Estimated by a model fitted to DFT

Task: estimate the ML-estimated HSE06 result for a nearest-neighbor pair of an arsenic atom occupying a carbon site and an Al_Si substitution in 4H-SiC.
Answer: complex binding energy with E_F at the valence band's top 0.37 eV

Q: What does estimated HSE06 give for a vacancy on the Ga sublattice and the O_i defect on neighbouring sites in InGaZnO4 (space group P2/m) (an ordered alloy)?
A: The binding energy (positive if they attract) (v_Ga(-1) + O_i(0) → v_Ga–O_i(-1)) is 2.01 eV.

Q: What does ML-predicted HSE06 give for a F_i interstitial next to an extra, interstitial iron atom in diamond cubic Si?
A: The binding energy of the complex formed via F_i(-1) + Fe_i(+1) → F_i–Fe_i(0) is 1 eV.

Task: estimate the surrogate HSE06 result for interstitial Co and substitutional Y on the Hf site side by side in baddeleyite-type HfO2.
Answer: binding energy associated with Y_Hf(-1) + Co_i(-1) → Y_Hf–Co_i(-2) 0.05 eV

Task: estimate the estimated HSE06 hybrid DFT result for a pair made of beryllium at an interstitial site and vanadium at an interstitial site in m-O2Zr.
Answer: pairing energy (isolated defects minus complex) for (Be_{i}-vanadium_{i})′′ from Be_{i}′ + vanadium_{i}′ 0.74 eV